Estimates for ideal, clean interfaces

With ML-r2SCAN+rVV10, we obtain for a film of trigonal magnesium iodide (0001) on rosiaite-type lead metaantimonate (10-11) a work of separation of 0.2 J/m².

With ML-r2SCAN+rVV10, we obtain for a film of α-GaGeTe(0001) on hexagonal scandium oxysulfide (0001) a work of separation of 0.3 J/m².

With ML-r2SCAN+rVV10, we obtain for Fm-3m TaC(100) on Pnma IrSi(011) a work of separation of 2.1 J/m².

Calculations on a film of hexagonal gallium(II) sulfide (0001) on hexagonal CaAgP(0001) with ML-r2SCAN+rVV10 yield a work of separation of 0.5 J/m².

With ML-r2SCAN+rVV10, we obtain for a film of cubic zinc selenide (110) on rhombohedral KNdTe2(10-14) a work of separation of 0.3 J/m².

With ML-r2SCAN+rVV10, we obtain for a film of cubic zirconium dodecaboride (111) on rhombohedral bismuth(01-15) a work of separation of 1.6 J/m².

Calculations on a film of hexagonal titanium(0001) on orthorhombic Cu2SnTe3(121) with ML-r2SCAN+rVV10 yield a work of separation of 2.7 J/m².

Calculations on Fm-3m Pd(100) on Pnma TiB(001) with ML-r2SCAN+rVV10 yield a work of separation of 4.9 J/m².

With ML-r2SCAN+rVV10, we obtain for P6/mmm LaZn5(0001) on Pnnm FeP2(001) (remark: this method failed a lab check: work of separation) a work of separation of 3 J/m².

Calculations on a film of hexagonal tungsten carbide (10-10) on pyrite-type palladium diarsenide (110) with ML-r2SCAN+rVV10 yield a work of separation of 2.3 J/m².

With ML-r2SCAN+rVV10, we obtain for a film of cubic ytterbium(110) on orthorhombic dicobalt silicide (100) a work of separation of 3 J/m².

Calculations on a film of perovskite calcium stannate (100) on monoclinic lanthanum tantalate (001) with ML-r2SCAN+rVV10 yield a work of separation of 1.7 J/m².